Calculated results with some random noise added

{"compound": "monoclinic HfO2", "system": "substitutional In on the Hf sublattice paired with a Mg_Hf substitution", "method": "approximate HSE06", "remark": "the host may rearrange around In_Hf–Mg_Hf(0); the host may rearrange around Mg_Hf(+1)", "binding energy (positive if they attract) (In_Hf(-1) + Mg_Hf(+1) → In_Hf–Mg_Hf(0)) [eV]": 0.91}